Learned estimates of DFT results for possibly hypothetical materials:

When rhombohedral Mg4HfW2O12 (R-3) is calculated with ML-r2SCAN, of the electrons alone, at long wavelengths, the Δn is 0.032. We ran ML-r²SCAN on rhombohedral Ba3ZnO4 (R-3c) and found that its electronic polarizability αe is 17.6 Å³ per formula unit. When orthorhombic YSiBPt5 (Pnma) is calculated with ML-r²SCAN, the interband part of Im ε(ω) at a photon energy of 0.5 eV is 54. We ran ML-r²SCAN on trigonal In2ZnGa3 (P3m1) and found that its interband part of Im ε(ω) at a photon energy of 1 eV is 83. We ran ML-r²SCAN on SrSc2ZrO6 (R3) and found that its hydrostatic d coefficient magnitude is 4.45 pC/N. We ran ML-r²SCAN on the (0 1 0) surface of orthorhombic gadolinium fluoride and found that its predicted energy gap at the surface is 6.21 eV. We ran ML-r²SCAN on hexagonal MgPd3Al2 (P-6) and found that its width of the hyperbolic frequency range is 0.000 eV. When LaAgMo2O8 (P-1) is calculated with ML-r2SCAN shifted to the HSE06 gap, the direct optical absorption coefficient α at λ = 589 nm is 0.0 per μm. We ran ML-r2SCAN+U on trigonal InCoTeO6 (P312) and found that its elastic constant C12 is 148 GPa. When monoclinic PdV2Te4 (C2/m) is calculated with ML-r²SCAN (remark: probably metallic, and in good metals electrons carry most of the heat), the lower limit of lattice thermal conductivity is 0.503 W/(m K). We ran ML-r²SCAN on tetragonal VMnAu6 (P4/mmm) and found that its B/G is 4.53. When K2ZrCl2F4 (F-43m) is calculated with ML-r2SCAN shifted to the HSE06 gap, the predicted absorption onset energy minus bandgap is 0.066 eV. When tetragonal Mg14CdCoO16 (P4/mmm) is calculated with ML-r2SCAN+U, the separation of the two highest valence bands in the VBM spin channel is 0.069 eV. When NbNiO4 (I41md) is calculated with ML-r2SCAN+U, the electron DOS mass mde is 7.2 m_e. We ran ML-r²SCAN on Cs6MgBr8 (Fm-3m) and found that its ρ is 3.48 g/cc. We ran ML-r²SCAN on tetragonal trisodium phosphate (Na3PO4) (P-42_1c) and found that its electron polaron binding energy Ep is 181 meV. We ran ML-r²SCAN on Mg2PdGa3 (P63/mmc) and found that its mean ε2 over 800–2500 nm (interband only, no Drude term) is 45.2. When triclinic C3H16Cd2N2O14S3 (P-1) is calculated with ML-r2SCAN+rVV10, the total magnetic moment per atom is 0.000 μ_B/atom. We ran ML-r²SCAN on FCu2SiGa (P4/nmm) and found that its intensity reflection coefficient at 650 nm is 60.3 %. We ran ML-r²SCAN on triclinic YMg9Ga10Ni4 (P-1) and found that its intensity reflection coefficient at 650 nm is 66.9 %. When triclinic Ag2BiAlSe4 (P1) is calculated with ML-HSEsol, the total magnetic moment per atom is 0.000 μ_B/atom. When InF3 (R-3c) is calculated with ML-r²SCAN, the average ħω_LO is 42.4 meV. When monoclinic Rb3KMg2Sn2 (Pm) is calculated with ML-r²SCAN, the mean sound velocity vm is 1.87 km/s. When trigonal Pu2V3Ga4I8Cl16 (P-31c) is calculated with ML-r2SCAN+U+rVV10 shifted to the HSE06 gap, the optical anisotropy Δn in the long-wavelength limit is 0.183. When tetragonal Ni5Cu4In (P4/mmm) is calculated with ML-r²SCAN, the ε′(633 nm) is -8.2. We ran ML-r²SCAN on monoclinic iron dioxide (FeO2) (C2/m) and found that its largest gap in the phonon spectrum is 18 cm^-1. When rhombohedral Sn2IrGa (R3m) is calculated with ML-r2SCAN+rVV10, the elastic constant C13 is 63 GPa. We ran ML-r2SCAN+rVV10 with HSE06 band edges on a Cr3C2(001) [Pnma] contact to InP(111)B [F-43m] (remark: this method failed a lab check) and found that its ΦBp is 0.82 eV. We ran ML-r²SCAN on monoclinic Ba2Nb2O7 (C2/c) and found that its constant-volume specific heat (Cv, 298 K) is 0.381 kJ/(kg K). We ran ML-r²SCAN on cubic Cs2La12In4Co2Au3 (Fm-3m) and found that its Debye temperature TD is 156 K. We ran ML-r2SCAN+rVV10 on EuZnSnS4 (Ama2) and found that its cohesive energy Ec including the spin-orbit interaction is 3.98 eV atom⁻¹. We ran ML-r²SCAN on hexagonal Ba3MgTiWO9 (P6_3mc) and found that its vibrational free energy F_vib at T = 298 K is 26 meV/atom.